ML-r²SCAN+rVV10 predicts that amorphous Al22.8Mg11.6Si4.6B2.5O58.6 (remark: a learned potential made the glass) has an average bond length d_avg of 1.830 Å.